Source of all values: a machine-learned model estimating the named method's output, not calculations or measurements. Some random noise has been added.

With exchange and correlation described by ML-HSE06, the association energy (neutral defects, > 0 is attractive) for a vacancy of O next to N on O's site in HfO2 (Pca21) is 3.4 eV.
Q: What is the ML-r2SCAN segregation energy (dopant energy at the best interface site minus that inside the semiconductor) for one chlorine atom in an interstitial position at an interface site in the TaSn2/SiGe(001) stack (remark: an idealized interface)? A: about -2.56 eV.
In ML-r2SCAN, the dopant segregation energy (best interface site relative to the semiconductor interior, negative if the interface is preferred) associated with an interstitial carbon atom sitting between the Zr2Si film and the Si(111) surface (remark: an idealized interface) is -2.85 eV.
For the binding energy Eb (positive = bound) for neutral defects of a chromium–calcium defect pair (Cr_Si–Ca_Si) in Si, ML-HSE06 yields 1.73 eV.
The value we adopt for the ML-r2SCAN bulk-to-interface segregation energy of an interface between In0.9P0.1O1.6 and Si(001) containing arsenic on a host lattice site (remark: an idealized interface; a learned potential made the glass) is -0.6 eV.
The ML-HSE06 prediction for the binding energy of the complex (neutral defects, > 0 is attractive) of the phosphorus-bismuth pair (P_O–Bi_O) in anatase (TiO2) is about 1.9 eV.
For the separation energy per unit area (after relaxation, impurity kept on the side that minimizes the energy) for an interface holding 5.6 atoms of magnesium per square nanometre between Al(001) and LiF(001) (rock salt type) (remark: this method failed a lab check: a work of adhesion's change between two substrates), the ML-r²SCAN+rVV10 value is about 0.4 J m-2.
For a layer of Sn(100) on a substrate of V-terminated V2AlC(0001) (211 MAX type) with manganese at an areal density of 6.1 nm^-2 sandwiched between them (remark: not checked against measurements), the work of adhesion (energy per area to part the interface into relaxed surfaces, leaving the impurity where the energy is lower) at the ML-r2SCAN level of theory is about 2.9 J m-2.
The ML-HSE06 data give the binding energy (positive if they attract) (between neutral defects) for the Ag_Ge–Ni_i pair in germanium as about 1.4 eV.
Within the ML-r²SCAN+rVV10 approximation, the relaxed interfacial work of separation for Zr-terminated Zr2SnC(0001) (211 MAX type) covered first with 5.8 atoms/nm² of chlorine and then with Tl(0001) (remark: this method has passed no lab check, and failed one on pairs that react) takes the value about 0.6 J m-2.
